{"formula": "HfO2–TaTi interface, with 7 interfacial O atoms per nm²", "xc": "ML-r2SCAN", "remark": "a learned potential made the glass", "unrelaxed work of adhesion [J/m^2]": 3.21}
{"formula": "As4 Li6 Se12 Zn3", "sg": "R3", "case": "zinc-on-arsenic antisite (Zn_As)", "xc": "ML-r2SCAN with HSE06 band edges", "remark": "further charges may be stable", "ε(0/-) − E_v [eV]": 0.78}
{"formula": "SrAu2O4", "sg": "I41/a", "case": "Cl on O's site", "xc": "ML-r2SCAN with HSE06 band edges", "remark": "further charges may be stable", "ε(+/0) − E_v [eV]": 2.49}
{"formula": "cubic KI(100) deposited on orthorhombic BiVO4(010)", "xc": "ML-r2SCAN+rVV10 with HSE06 band edges", "valence band discontinuity ΔE_v (positive if higher in KI) [eV]": 1.37}
{"formula": "In1 La1 Mg2 S4", "sg": "I-42m", "case": "substitutional bromine on the sulfur site (Br_S)", "xc": "ML-HSE06", "remark": "further charges may be stable", "ε(0/-) − E_v [eV]": 1.77}
{"formula": "amorphous Ag0.61Ge0.09Sb0.1Se0.2", "xc": "ML-r2SCAN+rVV10", "remark": "a learned potential made the glass", "mass density ρ_m [g/cm³]": 8.01}
{"formula": "Rh", "sg": "Fm-3m", "case": "dilute Au solute", "xc": "ML-r2SCAN", "solution energy relative to the elemental solute [eV]": 0.79}
{"formula": "KSrB5O9", "sg": "P21/c", "xc": "ML-r2SCAN", "electron effective mass m* [mₑ]": 0.61}
{"formula": "Hf5MoN6", "sg": "C2/m", "case": "(10-1) surface", "xc": "an ML model of the study of adsorption in HSE06 (starting from r2SCAN's structures)", "HCOO adsorption energy (HSE06) [eV]": -3.04}
{"formula": "Ca2 Hf3 O24 Pd8", "sg": "P-1", "xc": "ML-r2SCAN+rVV10", "enthalpy of formation [eV per atom]": -1.64}
{"formula": "Be1 C1 N2 Si2", "sg": "Cmc21", "case": "substitutional vanadium on the beryllium site", "xc": "an ML model of the study of a defect (r2SCAN, against HSE06's band edges)", "remark": "further charges may be stable", "defect formation energy for a midgap Fermi level, minimized over the allowed atomic chemical potentials [eV]": 2.30}
{"formula": "amorphous Sn0.8Ge0.13Ta0.07O2.04", "xc": "ML-r2SCAN+rVV10", "remark": "a learned potential made the glass", "mass density ρ_m [g/cm³]": 6.40}
{"formula": "PdTe2–1L-MoSi2N4 interface", "xc": "ML-r2SCAN+rVV10 with HSE06 band edges", "remark": "this method failed a lab check", "n-type barrier height [eV]": 1.09}
{"formula": "Co(0001)–1L-SnSe2 interface", "xc": "ML-r2SCAN+rVV10", "rigid work of separation [J/m^2]": 3.30}
{"formula": "amorphous Ta0.39Zr0.24Y0.21Sc0.16O2.01", "xc": "ML-r2SCAN+rVV10", "remark": "a learned potential made the glass", "mass density ρ_m [g/cm³]": 6.47}
{"formula": "(103)-oriented As4 Mg1 Si2 Zn1 surface", "sg": "I-4", "xc": "ML-r2SCAN", "specific surface energy [J/m^2]": 0.81}
{"formula": "TlPHS3", "sg": "C2/m", "xc": "ML-PBEsol", "shear modulus G [GPa]": 7.2}
{"formula": "Mg5Au2Ga", "sg": "Pbam", "xc": "ML-r2SCAN", "plasma energy ħω_p [eV]": 5.44}
{"formula": "(001)-oriented Be1 Re1 Ti2 surface", "sg": "Pmma", "xc": "an ML model of the study of adsorption in HSE06+D4 (starting from r2SCAN+rVV10's structures)", "CO adsorption energy (HSE06+D4) [eV]": -3.56}
{"formula": "As4 Mg1 Sc2 Si1", "sg": "Pnma", "xc": "ML-r2SCAN+rVV10", "shear modulus G [GPa]": 43.5}
{"formula": "Ba2 O17 P3 V3", "sg": "Cm", "xc": "ML-HSE06", "predicted electronic band gap [eV]": 3.56}
{"formula": "CdS0.6875Se0.0625Te0.25–In0.8125Ga0.1875As0.875Sb0.125 heterointerface on a (001) GaSb substrate", "xc": "ML-HSE06 with spin–orbit coupling", "remark": "this method failed a lab check", "valence band discontinuity ΔE_v (positive if higher in CdS0.6875Se0.0625Te0.25) [eV]": -0.77}
{"formula": "F4 Ga2 Te1", "sg": "P4/nmm", "xc": "ML-r2SCAN", "m_h [mₑ]": 0.71}
{"formula": "Ti6In2Te", "sg": "P-62m", "xc": "ML-r2SCAN", "shear modulus G [GPa]": 46.1}
{"formula": "As4 In3 Rb3 Sb12 Si3", "sg": "C2", "case": "temperature: 300", "xc": "ML-r2SCAN+rVV10", "isotropic average of the lattice thermal conductivity tensor at 300 K without isotopic disorder (phonon Boltzmann equation, r2SCAN meta-GGA) [W/(m K)]": 0.76}
{"formula": "Au5 Pd5 V2", "sg": "P-1", "xc": "ML-r2SCAN", "enthalpy of formation [eV per atom]": -0.18}
{"formula": "Hf3TiGe4S16", "sg": "P1", "xc": "ML-r2SCAN+D4", "predicted electronic band gap [eV]": 1.09}
{"formula": "Cu3 In1 Te4", "sg": "P-4m2", "xc": "ML-r2SCAN+rVV10", "shear modulus G [GPa]": 15.0}
{"formula": "amorphous Ta0.8Mg0.2O2.2", "xc": "ML-r2SCAN+rVV10", "remark": "a learned potential made the glass", "elastic modulus (E) [GPa]": 97}
{"formula": "Ba2 Cu3 In1 Sb4", "sg": "P-4m2", "xc": "ML-r2SCAN+rVV10", "shear modulus G [GPa]": 26.5}
{"formula": "C1 Cu1 F5 Na2 O3 S1", "sg": "P-1", "xc": "ML-r2SCAN+rVV10", "electron effective mass m* [mₑ]": 20.7}
{"formula": "Mn1 Pd1", "sg": "Pmma", "xc": "ML-r2SCAN", "predicted electronic band gap [eV]": 0.00}